Estimated by a model fitted to DFT

Mobile interstitial Cr carrying total charge +1 in bulk 2H-WSe2 was studied in ML-r2SCAN, where its hopping barrier for long-range diffusion equals 0.92 eV.
Mn on interstitial sites in the 0 charge state in Y2O3 (bixbyite) was studied in ML-predicted r2SCAN, where its migration energy equals 0.79 eV.
Be on B's site next to Zn on B's site in zinc-blende BAs was studied in ML-predicted HSE06, where its binding energy of the complex formed via Be_B(-1) + Zn_B(+1) → Be_B–Zn_B(0) equals 0.49 eV.
Within ML-predicted HSE06, the N_Ge-Co_i pair in diamond-cubic Ge (Fd-3m) is found to have a neutral binding energy of 1.51 eV.
The Ga_La substitutional defect in the first coordination shell of an empty La lattice site in hexagonal La2O3 was studied in estimated HSE06 (remark: shallow levels aren't counted), where its -3/-5 thermodynamic level (from VBM) equals 4.7 eV.
A Lu_Si substitution next to an extra, interstitial Na atom in α-quartz SiO2 was studied in surrogate HSE06 (remark: shallow levels aren't counted), where its transition level above valence band (+1/0) equals 1.13 eV.
The Mn_i defect paired with Ga on the Mg sublattice at nearest-neighbour distance in rock-salt MgO was studied in ML-estimated HSE06 (remark: shallow levels aren't counted), where its transition level above valence band (+2/+1) equals 4.05 eV.
Within estimated HSE06, interstitial C next to interstitial vanadium (V, which isn't a vacancy) in diamond cubic Si (Fd-3m) (remark: shallow levels aren't counted) is found to have a transition level above valence band (0/-1) of 1.06 eV.
Within ML-predicted HSE06, titanium at a silicon site next to titanium replacing a silicon atom in Si2N2O (Cmc21) (remark: shallow levels aren't counted) is found to have a location of ε(-1/-2) above the valence band edge of 5.17 eV.
Mg at a site normally held by Si adjacent to one Ca atom in place of a host Si atom in β-Si3N4 was studied in ML-estimated HSE06, where its binding energy (attraction positive) for Ca_Si(0) + Mg_Si(-1) → Ca_Si–Mg_Si(-1) equals 1.06 eV.
Ge at a site normally held by Ga as a nearest neighbour of Ca on the Ga sublattice in zinc-blende GaSb (F-43m) was studied in ML-predicted HSE06, where its neutral binding energy equals 1.02 eV.
Ga on Al's site next to N on O's site in α-Al2O3 (R-3c) was studied in ML-HSE06 (remark: shallow levels aren't counted), where its +3/+1 level relative to the VBM equals 1.05 eV.
Within ML-HSE06, the Mg_Sn-V_Sn pair in rutile SnO2 is found to have a binding energy with pair and constituents neutral of 2.12 eV.
Within surrogate HSE06, B on the C site next to Ta replacing a Si atom in beta-SiC is found to have an energy gain upon B_C(0) + Ta_Si(+1) → B_C–Ta_Si(+1) of 0.41 eV.
Lu substituting for Hf paired with a N interstitial in monoclinic HfO2 was studied in ML-estimated HSE06, where its energy lowering upon pairing, Lu_Hf(-1) + N_i(0) → Lu_Hf–N_i(-1) equals 0.23 eV.
Within ML-estimated r2SCAN, vacancy-assisted Cr on Ti sites (with V_Ti) in rock-salt TiC is found to have a long-range migration barrier of 4.74 eV.
Within ML-r2SCAN, mobile interstitial Cr, q = 0 in bulk hexagonal BN is found to have an energy barrier for diffusion (excluding formation) of 0.23 eV.
Within surrogate HSE06, germanium in place of one strontium atom paired with a strontium atom at an interstitial site in tetragonal SrTiO3 (I4/mcm) (remark: shallow levels aren't counted) is found to have a transition level above valence band (+4/+2) of 2.19 eV.
A complex of a Ca atom occupying a Zr site and the Zr vacancy in monoclinic ZrO2 (P21/c) was studied in surrogate HSE06 (remark: shallow levels aren't counted), where its ε(-2/-4) − E_V equals 2.21 eV.
Hydrogen migration by the interstitial mechanism in In2O3 (Ia-3) (bixbyite, charge +1) was studied in ML-estimated HSE06, where its rate-limiting migration barrier equals 0.99 eV.
Mg on the Hf site beside a K atom occupying a Zr site in HfZrO4 (Pc) (an ordered alloy) was studied in surrogate HSE06, where its neutral binding energy equals 1.78 eV.
A vacancy of Ti next to interstitial Mn in anatase TiO2 (I41/amd) was studied in ML-HSE06, where its fixed-charge binding energy for v_Ti(0) + Mn_i(+2) → v_Ti–Mn_i(+2) equals 2.87 eV.
The Lu-on-Al substitution immediately neighbouring substitutional Ag on the Al site in wurtzite AlN was studied in ML-HSE06, where its energy lowering upon pairing, Ag_Al(-1) + Lu_Al(0) → Ag_Al–Lu_Al(-1) equals 0.16 eV.
Within surrogate HSE06, the F_S-O_i complex in 2H-MoS2 (remark: shallow levels aren't counted) is found to have a thermodynamic 0/-1 level above the valence band of 1.23 eV.